We used a machine-learned model to estimate what the named method would give for every value below; these are not calculations or measurements. Some random noise has been added.

Here the neutral complex binding energy for one antimony atom in place of a host Mo atom and substitutional bismuth on the Mo site on neighbouring sites in MoTe2 monolayer is given by ML-predicted HSE06 as 1.11 eV.
We report the ML-predicted HSE06 binding energy (positive if they attract) (between neutral defects) for H on S's site next to interstitial Ru in zinc-blende ZnS (F-43m) as 3.05 eV.
For Pt2Si on Si(111) with interstitial vanadium at the interface (remark: an idealized interface), the energy of segregation (dopant at the optimal interface site minus dopant in the semiconductor) at the ML-predicted r2SCAN level of theory is about -2.57 eV.
Property: dopant segregation energy (positive if the dopant prefers the semiconductor interior to every interface site); system: substitutional sulfur on the Si site at the interface between a-Nb2O5 and Si(001) (remark: an idealized interface; a learned potential made the glass); ML-predicted r2SCAN value: about -3.0 eV.
Q: What is the ML-predicted HSE06 complex binding energy (neutral defects, isolated defects minus complex) for a defect pair of Ni in an interstitial position and Si-site Se in zinc-blende SiGe (alloy in an ordered configuration)? A: 0.5 eV.
The predicted binding energy (positive if they attract) (between neutral defects) for a defect pair of a Ga vacancy and Na at an interstitial site (V_{Ga}–Na_{i}) in zinc-blende gallium antimonide, using ML-predicted HSE06, is 1.2 eV.
